Estimates, from a fitted model

# ML-estimated lattice constant c [nm]; ML-estimated Debye temperature [K]; ML-estimated temperature of fusion [K]; ML-estimated rigidity modulus [GPa]; ML-estimated bulk modulus [GPa]
Cs2RbTbP2O8 (P-3m1, no. 164) = 0.895 299 1529 26 46.8
SrGeB2O6 (R-3, no. 148) = 1.509 567 1601 63 125
CoBr3 (R-3, no. 148) = 1.465 156 518 11 17.7
Zr3Te0.97O0.03 (I-4, no. 82) = 0.647 229 1910 43 109
Sn2.952Pd0.2862Pt0.6678Au2.094 (P63/mmc, no. 194) = 0.987 176 859 26 96
BaLa2MgS5 (I4/mcm, no. 140) = 1.423 287 1752 33 60
CrNi5Sn (P63/mmc, no. 194) = 0.681 388 1450 78 184
Cs4Zr5O12 (P-3m1, no. 164) = 1.091 364 1989 45 85